Estimates, from a fitted model

Columns: ML-estimated electrical resistivity [μΩ cm]; ML-estimated characteristic Debye temperature [K]; ML-estimated bulk modulus [GPa]
B2Ni: 25.1, 740, 241
Sr3Rh: 53, 160, 22.9
Mn0.98In0.02: 153, 420, 125
NaCoAs: 144, 270, 46.8
TaC0.7952O0.1988: 40.2, 480, 334
Nb3S4: 325, 350, 102
Fe3Ni12Si: 17.0, 460, 198
PdP: 54, 300, 136
ZrAl2Ag2: 25.1, 340, 111
Ti2MnSi2Ge: 121, 530, 146
CeC: 110, 290, 88
PrVTaTiZrC5: 98, 550, 202
La0.18Tb0.82As: 93, 300, 84
DyTlTi (F-43m): 94, 240, 77
TmCr2B2C (I4/mmm): 83, 530, 181
Ce0.4Y0.6In5Rh: 20.7, 240, 82
MoC2: 28.4, 890, 351
HfIr2: 95, 290, 272
YAlPd2: 27.1, 250, 110
La0.4Lu0.6As (Fm-3m): 142, 280, 84
BaMgIn: 114, 190, 27.2
Sr0.8Zn0.2Cu1.86As2: 58, 260, 68
Fe2CoSe4: 494, 250, 51
EuCuSi2: 76, 340, 83